Surrogate-model predictions

Task: estimate the ML-HSE06 result for the S_Si-Ni_i complex in silicon.
Answer: neutral-state association energy 0.43 eV

Q: What does surrogate HSE06 give for a F_i interstitial beside a Mg atom occupying a Ge site in rutile GeO2?
A: The neutral complex dissociation energy is 1.49 eV.

Q: What does ML-predicted HSE06 give for a complex of Ag at a Mo site and Ta substituting for Mo in bulk 2H-MoS2?
A: The binding energy of the neutral pair is 0.37 eV.

Q: What does estimated HSE06 give for the first-neighbour pair formed by Mg substituting for B and a single Hf atom replacing B in h-BN in P63/mmc?
A: The binding energy (Fermi level at the conduction band's bottom) is 0.38 eV.

Task: estimate the estimated HSE06 result for one Re atom in place of a host In atom next to the B-on-In substitution in zinc-blende InP.
Answer: binding energy (positive if they attract) (B_In(0) + Re_In(+1) → B_In–Re_In(+1)) 0.02 eV

Task: estimate the ML-HSE06 result for the Hf_La-Ti_La complex in hexagonal La2O3.
Answer: association energy for Hf_La(-1) + Ti_La(-1) → Hf_La–Ti_La(-2) 0.3 eV

Task: estimate the surrogate HSE06 result for a C atom occupying an O site next to a vacant O site in ceria (CeO2).
Answer: energy released by the reaction C_O(+2) + v_O(+2) → C_O–v_O(+4) 0.25 eV

Task: estimate the surrogate HSE06 result for a nearest-neighbor pair of a C interstitial and Ge replacing a Ga atom in zinc-blende GaAs.
Answer: charge-conserving binding energy for Ge_Ga(+1) + C_i(-1) → Ge_Ga–C_i(0) 0.59 eV

Q: What does ML-estimated HSE06 give for a complex of a Ba_Si substitution and a Ga atom occupying a Si site in α-quartz SiO2 in P3221?
A: The energy lowering upon pairing, Ba_Si(+1) + Ga_Si(0) → Ba_Si–Ga_Si(+1) is 1.89 eV.

Q: What does ML-estimated HSE06 give for Sn substituting for In as a nearest neighbour of Li substituting for In in CuAu-type InGaAs2 (an ordered alloy)?
A: The binding energy (positive if they attract) (Fermi level at the valence band's top) is 0.33 eV.

Q: What does surrogate HSE06 give for the first-neighbour pair formed by As on the Si sublattice and the Ta-on-Si substitution in SiGe, ordered as zinc blende (the real alloy is random)?
A: The binding energy (Fermi level at mid-gap) is -0.12 eV.

Q: What does ML-predicted HSE06 give for the nearest-neighbour pair of the Hf_Zr substitutional defect and substitutional W on the Zr site in monoclinic ZrO2?
A: The binding energy evaluated at the host's own trapped hole's level is 0.05 eV.

Task: estimate the ML-predicted HSE06 result for Hf on Ga's site next to interstitial N in 3C-GaP.
Answer: equilibrium binding energy at the conduction band's bottom 1.01 eV

Task: estimate the ML-predicted HSE06 result for Ag on Hf's site next to La on Hf's site in monoclinic HfO2 in P21/c.
Answer: binding energy (positive if they attract) (Ag_Hf(0) + La_Hf(0) → Ag_Hf–La_Hf(0)) 1.08 eV

Q: What does surrogate HSE06 give for B in place of one Zn atom paired with a N_i interstitial in wurtzite ZnO in P63mc?
A: The energy gain upon B_Zn(+1) + N_i(+2) → B_Zn–N_i(+3) is 0.19 eV.

Task: estimate the surrogate HSE06 result for interstitial Fe next to interstitial Mn in beta-Si3N4.
Answer: association energy for Fe_i(-2) + Mn_i(-1) → Fe_i–Mn_i(-3) 0.33 eV

Task: estimate the estimated HSE06 result for interstitial lithium beside an extra, interstitial gallium atom in wurtzite GaN.
Answer: reaction energy gain for Ga_i(+1) + Li_i(+1) → Ga_i–Li_i(+2) -0.11 eV

Task: estimate the ML-HSE06 result for a complex of C at an In site and an O_i interstitial in bixbyite In2O3 in Ia-3.
Answer: binding energy (positive if they attract) (C_In(+1) + O_i(+2) → C_In–O_i(+3)) 0.9 eV

Task: estimate the ML-HSE06 result for a nearest-neighbor pair of a F_i interstitial and a Ga atom occupying an O site in orthorhombic Si2N2O.
Answer: binding energy (positive if they attract) (Fermi level at the valence band's top) 2.74 eV

Q: What does estimated HSE06 give for a nearest-neighbor pair of tantalum at an aluminum site and carbon replacing an oxygen atom in θ-Al2O3 in C2/m?
A: The binding energy, neutral complex from neutral partners is 4.11 eV.

Q: What does ML-HSE06 give for the Al_Sc-B_Sc pair in cubic Sc2O3?
A: The binding energy associated with Al_Sc(-1) + B_Sc(-2) → Al_Sc–B_Sc(-3) is 0.4 eV.

Task: estimate the surrogate HSE06 result for a single Ga atom replacing Sr as a nearest neighbour of a single Cu interstitial in tetragonal SrTiO3 in I4/mcm.
Answer: binding energy (Fermi level at the conduction band's bottom) 0.55 eV

Task: estimate the surrogate HSE06 result for a complex of cadmium at an yttrium site and a carbon interstitial in cubic Y2O3.
Answer: defect-pair binding energy for Cd_Y(-1) + C_i(+2) → Cd_Y–C_i(+1) 1.78 eV

Q: What does estimated HSE06 give for a complex of a N_O substitution and substitutional N on the O sublattice in rutile SnO2?
A: The binding energy (positive if they attract) (N_O(0) + N_O(+2) → N_O–N_O(+2)) is 2.69 eV.